A fitted model's guesses for materials that may not exist.

Calculations on BaHf0.5Sn0.5O3/YLuO3 on PbTiO3(001) with an ML model of a dielectric-dependent hybrid + SOC (remark: this method failed a lab check) yield an electron barrier from the first layer into the second of 0.64 eV. With ML-r²SCAN+rVV10 with HSE06 band edges, we obtain for the SrMoO4(001) (scheelite type)/Os(0001) interface an electron barrier of 1.17 eV. With ML-r2SCAN, we obtain for a dilute La solute in Hf (space group P6_3/mmc, hexagonal) a heat of solution from its element of 1.15 eV. Calculations on intermetallic Y4Ni4Al (space group C2/m, monoclinic) with ML-r2SCAN yield a predicted band gap of 0.00 eV. With ML-r2SCAN, we obtain for intermetallic ZnCo4Al3 (space group I4/mmm, tetragonal) a formation energy of -0.36 eV per atom. Calculations on a Mn-on-Sc substitution (Mn_Sc) in zinc scandium oxide ZnSc2O4 (space group Fd-3m, cubic) with ML-HSE06 (remark: further charges may be stable) yield a transition level above valence band (+1/0) of 2.03 eV. Calculations on non-crystalline Si29Ge13Ba58 with ML-r²SCAN+rVV10 (remark: a learned potential made the glass) yield a density of 4.44 g/cm³. With ML-r²SCAN+rVV10, we obtain for a (01-18)-oriented Hf4C3Te surface (space group R-3m, rhombohedral) a work function of 3.49 eV.